Formula  Symmetry  Method  Real part of the dielectric constant at a wavelength of 633 nm
Ba$_4$Mg$_5$Al$_5$Pt$_6$  Immm  ML-r2SCAN  -7
Ba$_3$Pd$_2$  Cmmm  ML-r2SCAN  1
Y$_4$Cu$_6$OsPd$_9$  R$\bar{3}$m  ML-r2SCAN  -5
V4InAsN2  P-6m2  ML-r2SCAN  2
SrRu$_2$Ga$_2$C  P4/mmm  ML-r2SCAN  2
Si$_6$AgSb  P4/mmm  ML-r2SCAN  11
Li$_4$Y$_{10}$TeS  Pmm2  ML-r2SCAN  -2
ZrVB2  Amm2  ML-r2SCAN  5
AgNi$_2$IrNb  P4/mmm  ML-r2SCAN  3
Mg$_4$Sc$_3$Si$_8$O$_{24}$  P2  ML-r2SCAN  3
Sr4VIn2Cu4  P4/mbm  ML-r2SCAN  -6
Hf$_2$Zn$_2$Al  Cmmm  ML-r2SCAN  1
MgCoAl$_2$  Cmcm  ML-r2SCAN  -3
Li$_3$La$_6$Ti$_7$InIr$_9$  C2/c  ML-r2SCAN  5
BaPt$_2$PdSn  P2$_1$/m  ML-r2SCAN  -2
La$_{12}$Ir$_6$In  Im$\bar{3}$  ML-r2SCAN  -3